Read every value below as a machine-learned estimate of what the stated method would give, not as a calculation or measurement. Some random noise has been added.

The entry for an interstitial niobium atom at the Ge(110) face beneath a layer of NiSi2 (remark: an idealized interface) records the ML-r2SCAN meta-GGA segregation energy (dopant energy at the best interface site minus that inside the semiconductor) as -3.8 eV.
Checked the ML-r2SCAN meta-GGA interfacial segregation energy (energy at the preferred interface site, taking the semiconductor interior as zero) for gallium on the Ge sublattice at the interface between Ti5Si3 and Ge(100) (remark: an idealized interface) and got -0.45 eV.
With exchange and correlation described by ML-r2SCAN meta-GGA, the segregation energy per atom (most stable interface position minus a position inside the semiconductor) for substitutional carbon at the interface between ScCu2Ga and Ge(100) (remark: an idealized interface) is -1.1 eV.
Within ML-r2SCAN meta-GGA, the interfacial dopant segregation energy for an interface between amorphous Dy0.9Si0.1O1.55 and SiGe(100) containing one oxygen atom in an interstitial position (remark: an idealized interface; a learned potential made the glass) comes to -1.1 eV.
For the germanium-on-Si substitution located at the Si(100)/La boundary (remark: an idealized interface), ML-r2SCAN meta-GGA gives the best-site segregation energy as about -0.2 eV.
For an interstitial titanium atom in the interfacial region of Sn/SiGe(110) (remark: an idealized interface), the segregation energy (minimum dopant energy over interface sites minus its energy within the semiconductor) at the ML-r2SCAN meta-GGA level of theory is about -0.9 eV.
The ML-r2SCAN meta-GGA value of the segregation energy (negative when the best interface site is more stable than a site inside the semiconductor) for substitutional zinc on the Si site at the interface of Si(110) with an overlayer of NiSi2 (remark: an idealized interface) is -2.2 eV.
Using ML-r2SCAN meta-GGA, we find that the segregation energy (dopant energy at the best interface site minus that inside the semiconductor) for the Hf5Ge3/Si(100) interface with silver at an interstitial site (remark: an idealized interface) is -2.6 eV.
Within the ML-r2SCAN meta-GGA approximation, the interface segregation energy (referenced to the dopant inside the semiconductor, negative if the best interface site attracts it) for carbon on the Si sublattice located at the Si(110)/NbGe2 boundary (remark: an idealized interface) takes the value -0.44 eV.
For reference, the ML-r2SCAN meta-GGA segregation energy per atom (most stable interface position minus a position inside the semiconductor) for one silver atom in an interstitial position at the interface between amorphous Y0.8Sr0.2O1.4 and Si(100) (remark: an idealized interface; a learned potential made the glass) is -0.5 eV.
